compound  space group  method  daylight transmittance of a 10 nm film [%]
Sr$_4$Ca$_3$Ga$_6$Ag$_5$Ge$_3$  #8  ML-r²SCAN  25.4
VNi2Sb8PdPt4  C2/m  ML-r²SCAN  20.8
Y$_8$ScGa$_{21}$Sn$_3$Pd$_7$  #187  ML-r²SCAN  18.9
Rh$_2$InGa$_6$  #12  ML-r²SCAN  16.1
CaPt$_2$InAl  #129  ML-r²SCAN  35.5
V2Ir2In  P-3m1  ML-r²SCAN  14.5
LaCuB$_4$Al$_2$  #162  ML-r²SCAN  26.8
Co$_3$SiSn$_4$GePd$_3$  #65  ML-r²SCAN  22.7
V$_2$Ta$_8$Ge  #12  ML-r²SCAN  22.9
La$_2$Al$_3$AuP$_4$  #6  ML-r²SCAN  35.7
Ba$_3$Mg$_2$Sc$_2$O  #99  ML-r²SCAN  42.0
Cu6Mg8Ge  R-3  ML-r²SCAN  24.5